Formula & Functional & Electron barrier [eV] \\
\hline
Cr(110)/rutile-type GeO$_2$(110) interface & ML-r²SCAN+rVV10 with HSE06 band edges & 0.67 \\
Co(0001)/tetragonal zirconia-type HfO$_2$(101) interface & ML-r²SCAN+rVV10 with HSE06 band edges & 2.47 \\
Na(110) on ZrSiO4(100) (zircon structure) & ML-r²SCAN+rVV10 with HSE06 band edges & 1.06 \\
Ir(111)/Ca-terminated CaSnO$_3$(010) interface & ML-r²SCAN+rVV10 with HSE06 band edges & 1.00 \\
Bi(0001)/Sr-terminated SrZrO$_3$(010) interface & ML-r²SCAN+rVV10 with HSE06 band edges & 3.04 \\
La(111)/rutile-type TiO$_2$(101) interface & ML-r²SCAN+rVV10 with HSE06 band edges & 0.35 \\
Al(111)/PbF$_2$(111) interface & ML-r²SCAN+rVV10 with HSE06 band edges & 1.66 \\
Au(111)/Ta$_2$O$_5$(110) interface & ML-r²SCAN+rVV10 with HSE06 band edges & 2.71 \\
In(101)/KBr(001) interface & ML-r²SCAN+rVV10 with HSE06 band edges & 2.29 \\
Fe(110)/corundum-type Ga$_2$O$_3$(11−20) interface & ML-r²SCAN+rVV10 with HSE06 band edges & 0.69 \\
Ta(110)/Mg-terminated KMgF$_3$(001) interface & ML-r²SCAN+rVV10 with HSE06 band edges & 3.54 \\
Re(0001) on BaO-ended BaTiO3(001) (cubic perovskite structure) & ML-r²SCAN+rVV10 with HSE06 band edges & 1.98 \\
Pd(001)/ThO$_2$(111) interface & ML-r²SCAN+rVV10 with HSE06 band edges & 3.06 \\
Ag(111) on YF3(111) (β-YF3 structure) & ML-r²SCAN+rVV10 with HSE06 band edges & 4.26 \\
Rh(001)/Ta$_3$N$_5$(110) interface & ML-r²SCAN+rVV10 with HSE06 band edges & 0.76 \\
CuPd(110)/KBr(001) interface & ML-r²SCAN+rVV10 with HSE06 band edges & 2.36 \\
Be(0001) on BaWO4(001) (scheelite structure) & ML-r²SCAN+rVV10 with HSE06 band edges & 2.22 \\
Sb(0001)/MgF$_2$(110) interface & ML-r²SCAN+rVV10 with HSE06 band edges & 2.87 \\
Bi(0001)/BaF$_2$(111) interface & ML-r²SCAN+rVV10 with HSE06 band edges & 3.86 \\
Cu(001)/BaO(001) interface & ML-r²SCAN+rVV10 with HSE06 band edges & 1.30 \\
Sn(100)/La-terminated La$_2$SiO$_5$(010) interface & ML-r²SCAN+rVV10 with HSE06 band edges & 2.42 \\
Ni(001)/LiYF$_4$(101) interface & ML-r²SCAN+rVV10 with HSE06 band edges & 4.10 \\
Ir(001)/β-gallia-type Ga$_2$O$_3$(010) interface & ML-r²SCAN+rVV10 with HSE06 band edges & 1.25 \\